In place of calculations or measurements, all entries below give a machine-learned model's estimate of what the named method would yield. Some random noise has been added.

Our estimated HSE06 hybrid DFT estimate of the binding energy Eb for neutral pair from neutral constituents (positive = bound) for Se on the S site complexed with an interstitial vanadium atom in tungstenite (tungsten(IV) sulfide) (#194) is about 0.4 eV.
For the Ni_Mg–Fe_i center in rock-salt MgO, the E_b (isolated defects minus complex) for neutral pair from neutral constituents expected from estimated HSE06 hybrid DFT is about 4.16 eV.
When a pair made of H incorporated on the F sublattice and a Ca-site vacancy in fluorite CaF2 is treated with estimated HSE06 hybrid DFT, the pairing energy (neutral pair from neutral constituents, energy released on pairing) is 3.81 eV.
Next is Cl(O)-Cu(i) in ceria (CeO2), where estimated HSE06 hybrid DFT puts the E_bind (positive if bound) for neutral pair from neutral constituents at 0.34 eV.
For chromium incorporated on the gallium sublattice neighboring molybdenum in an interstitial position in gallium(III) antimonide-I, the pairing energy (neutral pair from neutral constituents, isolated defects minus complex) at the estimated HSE06 hybrid DFT level of theory is 2.0 eV.
Applied to the Al–Fe complex (Al_In–Fe_In) in cubic In₂O₃, estimated HSE06 hybrid DFT gives the binding energy (positive if they attract) (between neutral defects) as 0.2 eV.
For a pair made of an As dopant on an O site and the W interstitial (As$_{O}$–W$_{i}$) in rutile TiO$_2$ (#136), estimated HSE06 hybrid DFT gives the binding energy (positive if they attract) (between neutral defects) as about 1.11 eV.
As for the fluorine-boron pair (F_O–B_i) in alpha-Al2O3, the pair binding energy (neutral pair from neutral constituents, energy released on pairing) with estimated HSE06 hybrid DFT comes out at 0.6 eV.
The predicted binding energy (positive if they attract) (between neutral defects) for Mn_i–Mo_i in molybdenite (MoS2) (P6_3/mmc, #194), using estimated HSE06 hybrid DFT, is 1.50 eV.
With estimated HSE06 hybrid DFT, the pair binding energy for neutral pair from neutral constituents (energy cost of separating the pair) for Al on Ga's site next to Co on In's site in CuAu-I ordered InGaAs2 (P-4m2, an ordered alloy) is 0.33 eV.
With exchange and correlation described by estimated HSE06 hybrid DFT, the binding energy for neutral pair from neutral constituents (positive = bound) for Ca on Al's site next to O on As's site in zinc-blende AlAs (F-43m) is about 3.0 eV.
If you need the pair stabilization energy (energy saved by combining two neutral defects into a neutral complex) for the nearest-neighbour configuration of the Te_S substitutional defect and Mg occupying one W site in single-layer tungsten disulfide, estimated HSE06 hybrid DFT gives 0.9 eV.
